# ML estimates for possibly hypothetical materials (not first-principles results)

| Compound | Method | Remark | W_sep [J/m²] |
|---|---|---|---|
| Ga(010)/Sr-terminated SrHfO3(101) interface | ML-r2SCAN+rVV10 | this method failed a lab check | 1.13 |